# Output of a DFT surrogate for known or invented materials (not simulated directly)

According to ML-r2SCAN+rVV10, SrSbTe3 in P2_12_12_1, No. 19 has a me* of 0.31 m_0. According to ML-r2SCAN, a film of CoSi2 on H-terminated diamond (111) has an interfacial energy γ of 0.87 J/m2.